These calculated values have been blurred a little, so none is exact

Calculations on Cd on Ga's site next to Sn on Ga's site in wurtzite GaN with approximate HSE06 yield a binding energy with pair and constituents neutral of 3.48 eV.